# Estimates from a network trained on simulations for possibly hypothetical materials (not calculations)

Compound	Symmetry	Functional	Remark	Result
PdTi2N	Imma	ML-r2SCAN, quasi-harmonic to first order	-	r²SCAN orientation-averaged coefficient of linear thermal expansion at room temperature 8.3 10⁻⁶/K
amorphous Mg0.7Nb0.3O1.45 on Si	-	ML-r2SCAN with hybrid band edges	a learned potential made the glass; this method failed a lab check	CBO (Mg0.7Nb0.3O1.45 relative to Si) 1.01 eV
zinc (0001) in contact with C54-type titanium disilicide (010)	-	ML-r2SCAN+rVV10	this method failed a lab check	ideal work of separation (W_sep) 1.84 J m⁻²
two-layer TiP	-	ML-r2SCAN+rVV10	this method failed a lab check	interfacial work of separation 0.421 J m⁻²
film of wurtz-stannite Cu2MgSiS4 (010) on α-Zn2SiO4 (11-20)	-	ML-r2SCAN+rVV10	this method failed a lab check	separation work 0.73 J m⁻²
Hf0.64Y0.36O0.929N0.594 glass	-	ML-r2SCAN+rVV10	a learned potential made the glass	mass density ρm 8.13 g/cm³
Fe3Sn gate electrode on amorphous alumina	-	ML-r2SCAN	a learned potential made the glass; this method failed a lab check	effective workfunction Φ_eff 4.54 eV
ScCe8	I4/mmm	ML-r2SCAN	-	plasma frequency 3.02 eV
Fe2PtGa	P4/mmm	ML-r2SCAN	-	plasma frequency 5.22 eV
Zn6Ti5Sc (017) surface	Immm	ML-r2SCAN	-	H adsorption energy (r2SCAN) -1.17 eV
AlP0.75Sb0.25/AlAs0.625P0.375 on Al0.8125Ga0.1875P(001)	-	ML-HSE06 with spin–orbit coupling	this method failed a lab check	CBO (AlAs0.625P0.375 relative to AlP0.75Sb0.25) 0.12 eV
AlPt7	Cmcm	ML-r2SCAN	-	plasma frequency 4.94 eV